a-SiO₂-La₂O₃-Sc₂O₃ (15.8 mol% La₂O₃ and 10.8 mol% Sc₂O₃, balance SiO₂)
functional: ML-HSE06
remark: a learned potential made the glass
predicted E_gap (incl. tail states): 5.77 eV